Ge impurity in W at T = 900 K by ML-r2SCAN -> grain boundary segregation free energy -1.47 eV
As impurity in Ti at T = 800 K by ML-r2SCAN -> grain boundary segregation free energy -0.46 eV
Ba impurity in Mo at T = 400 K by ML-r2SCAN -> grain boundary segregation free energy -2.55 eV
Te impurity in Pt at T = 600 K by ML-r2SCAN -> grain boundary segregation free energy -0.75 eV
Tc impurity in Mo at T = 850 K by ML-r2SCAN -> grain boundary segregation free energy -0.34 eV
Li impurity in Rh at T = 850 K by ML-r2SCAN -> grain boundary segregation free energy -0.26 eV
Hf in Al at 600 K by ML-r2SCAN -> grain boundary segregation free energy -0.33 eV
Br impurity in Ni at T = 450 K by ML-r2SCAN -> grain boundary segregation free energy -1.30 eV
Br impurity in Ni at T = 600 K by ML-r2SCAN -> grain boundary segregation free energy -1.27 eV
F in Mo at 450 K by ML-r2SCAN -> grain boundary segregation free energy -2.70 eV
Te impurity in Ni at T = 900 K by ML-r2SCAN -> grain boundary segregation free energy -0.91 eV
Ir in Au at 550 K by ML-r2SCAN -> grain boundary segregation free energy -0.06 eV
In in Ag at 400 K by ML-r2SCAN -> grain boundary segregation free energy -0.14 eV
F impurity in Cu at T = 700 K by ML-r2SCAN -> grain boundary segregation free energy -0.92 eV
C impurity in Co at T = 700 K by ML-r2SCAN -> grain boundary segregation free energy -0.66 eV
Cd impurity in Ti at T = 550 K by ML-r2SCAN -> grain boundary segregation free energy -0.26 eV